Estimated by a model fitted to DFT

Crystal & Functional & Remark & Result \\
\hline
rock-salt KI(100) on cubic SrO(100) & ML-r2SCAN+rVV10 & - & work of interfacial separation 0.29 J/m² \\
fcc Pd(110) on orthorhombic La2TiO5(001) & ML-r2SCAN+rVV10 & this method failed a lab check: work of separation & work of interfacial separation 1.77 J/m² \\
tetragonal NbTe4(111) on hexagonal SrPd5(0001) & ML-r2SCAN+rVV10 & - & work of interfacial separation 2.25 J/m² \\
F-43m CuI(110) on R-3m CaCN2(01-12) & ML-r2SCAN+rVV10 & - & work of interfacial separation 0.33 J/m² \\
C15 PrMg2(111) on fcc Co(100) & ML-r2SCAN+rVV10 & - & work of interfacial separation 3.2 J/m² \\
hexagonal MnBi(10-10) on orthorhombic BaPbO3(001) & ML-r2SCAN+rVV10 & this method failed a lab check: work of separation & work of interfacial separation 2.59 J/m² \\
Sc(0001)/BiOCl(001) interface & ML-r2SCAN+rVV10 & this method failed a lab check: a work of adhesion's change between two substrates & work of separation (WoS) 1.69 J/m² \\
cubic ScPt3(111) on Cu3Au-type PaIr3(100) & ML-r2SCAN+rVV10 & - & work of interfacial separation 4.15 J/m² \\